tetragonal Au1 Ba2 Ge3 In4 in P-4m2 by ML-r2SCAN -> quasi-static Q_LSPR (−ε1/ε2) at 633 nm 0.13
orthorhombic Fe7 Hf1 Ir1 Pt1 Zn11 in Pmma by ML-r2SCAN -> quasi-static Q_LSPR (−ε1/ε2) at 633 nm 0.21
orthorhombic Ge4 Ni5 Zn2 in Fmmm by ML-r2SCAN -> quasi-static Q_LSPR (−ε1/ε2) at 633 nm 0.20
orthorhombic Ca2 Rh1 Sr3 in Immm by ML-r2SCAN -> quasi-static Q_LSPR (−ε1/ε2) at 633 nm 0.88
orthorhombic Ce1 Pt1 in Cmcm by ML-r2SCAN -> quasi-static Q_LSPR (−ε1/ε2) at 633 nm 0.00
orthorhombic Al9 Mg2 Y3 in Immm by ML-r2SCAN -> quasi-static Q_LSPR (−ε1/ε2) at 633 nm 0.09
cubic Ag3 Al8 in Pm-3m by ML-r2SCAN -> quasi-static Q_LSPR (−ε1/ε2) at 633 nm 1.04
tetragonal Ca1 In4 Si2 in P4/nbm by ML-r2SCAN -> quasi-static Q_LSPR (−ε1/ε2) at 633 nm 0.35
tetragonal Sn1 Ta2 W3 in P4/mmm by ML-r2SCAN -> quasi-static Q_LSPR (−ε1/ε2) at 633 nm 0.01
tetragonal Ge4 P1 Pd1 V1 in P4/mmm by ML-r2SCAN -> quasi-static Q_LSPR (−ε1/ε2) at 633 nm 0.06
monoclinic O1 Ti3 Zr1 in Cm by ML-r2SCAN -> quasi-static Q_LSPR (−ε1/ε2) at 633 nm 0.04
trigonal La2 Mg1 Si6 in P-3m1 by ML-r2SCAN -> quasi-static Q_LSPR (−ε1/ε2) at 633 nm 0.13
orthorhombic Sc1 Sn3 Ti2 in Cmmm by ML-r2SCAN -> quasi-static Q_LSPR (−ε1/ε2) at 633 nm 0.00
monoclinic Ga5 Mg2 Y4 in P2/m by ML-r2SCAN -> quasi-static Q_LSPR (−ε1/ε2) at 633 nm 0.12
orthorhombic ordered YGe0.5Si1.5 in Fmmm by ML-r2SCAN -> quasi-static Q_LSPR (−ε1/ε2) at 633 nm 0.65
Sr3In3PdCuAl in P-6 by ML-r2SCAN -> quasi-static Q_LSPR (−ε1/ε2) at 633 nm 0.42
In3Cu10Bi4S13O4 in Pmmm by ML-r2SCAN+rVV10 -> quasi-static Q_LSPR (−ε1/ε2) at 633 nm 0.01
tetragonal Ir4 La3 Mg3 Pd8 Pt3 in P4/nmm by ML-r2SCAN -> quasi-static Q_LSPR (−ε1/ε2) at 633 nm 0.16
hexagonal La1 Pt1 Si1 in P-6m2 by ML-r2SCAN -> quasi-static Q_LSPR (−ε1/ε2) at 633 nm 0.53
monoclinic Au1 In1 Pd2 in P21 by ML-r2SCAN -> quasi-static Q_LSPR (−ε1/ε2) at 633 nm 0.44
rhombohedral Al4 La1 Ni1 Pt2 in R-3m by ML-r2SCAN -> quasi-static Q_LSPR (−ε1/ε2) at 633 nm 0.19
cubic Co6 Fe2 Pd2 V1 in F-43m by ML-r2SCAN -> quasi-static Q_LSPR (−ε1/ε2) at 633 nm 0.19
triclinic Ag1 Ni2 Se4 in P-1 by ML-r2SCAN -> quasi-static Q_LSPR (−ε1/ε2) at 633 nm 0.13
CaPd6Zn5 in Cmmm by ML-r2SCAN -> quasi-static Q_LSPR (−ε1/ε2) at 633 nm 0.50
trigonal Au7 Ba8 Bi1 Ge1 Ni1 in P31m by ML-r2SCAN -> quasi-static Q_LSPR (−ε1/ε2) at 633 nm 0.16
rhombohedral Gd2 Ge4 Pt1 in R-3m by ML-r2SCAN -> quasi-static Q_LSPR (−ε1/ε2) at 633 nm 0.04
tetragonal Co5 Y4 Zn1 in P4/mmm by ML-r2SCAN -> quasi-static Q_LSPR (−ε1/ε2) at 633 nm 0.03
tetragonal Al2 Au1 Pd3 in P4/mmm by ML-r2SCAN -> quasi-static Q_LSPR (−ε1/ε2) at 633 nm 1.01
orthorhombic Au1 Zn1 Zr2 in Pmma by ML-r2SCAN -> quasi-static Q_LSPR (−ε1/ε2) at 633 nm 0.04
Cu2MgAg4Al3 in P-4m2 by ML-r2SCAN -> quasi-static Q_LSPR (−ε1/ε2) at 633 nm 0.32
NbV4Mn5 in P4/mmm by ML-r2SCAN -> quasi-static Q_LSPR (−ε1/ε2) at 633 nm 0.00
FrAu11Ge in C2/m by ML-r2SCAN -> quasi-static Q_LSPR (−ε1/ε2) at 633 nm 0.87